A fitted model's guesses for possibly hypothetical materials (not calculations):

crystal, symmetry, theory, formation energy from the elements [eV atom⁻¹]
FeNaAs2O7, #5, ML-r2SCAN+U, -1.65
AlLa3Se6, #36, ML-r2SCAN+rVV10, -2.01
Ta3C2, I4/mmm, ML-r2SCAN, -0.63
LaBe22InReIr2, Pmmm, ML-r2SCAN, -0.22
RuReCoTiC, #75, ML-r2SCAN, -0.24
Pd4SrAs6, #15, ML-r2SCAN, -0.59
Cd2Ir3As, #213, ML-r2SCAN, 0.02
In2B5, #12, ML-r2SCAN, 0.06
PtIr2Bi3Ni2O15, #65, ML-r2SCAN, -0.98
BiGaSr, #62, ML-r2SCAN+rVV10, -0.66
GaHo2Si, #38, ML-r2SCAN, -0.85
PrGaSi, P-6m2, ML-r2SCAN, -0.76
TaHfN3, #161, ML-r2SCAN, -1.55
In2FeTi, #59, ML-r2SCAN, -0.09
TcK8O6, #6, ML-r2SCAN, -1.43
USrN2, #166, ML-r2SCAN, -1.41
In2Sn2Se5, #164, ML-HSE06+D3, -0.49
Sn11Ga2Ta6Hf3Y4, #148, ML-r2SCAN, -0.42
AgMg2Ca2Sr4, #194, ML-r2SCAN, -0.05
Ni5Te9PdRh3, #160, ML-r2SCAN+rVV10, -0.27
IrRuS3, #14, ML-r2SCAN, -0.49
ordered Ba0.25Ca0.75BiSb, #51, ML-r2SCAN, -0.73
UScNi6, P-6m2, ML-r2SCAN, -0.35
Zn6S5, #1, ML-r2SCAN+rVV10, -0.80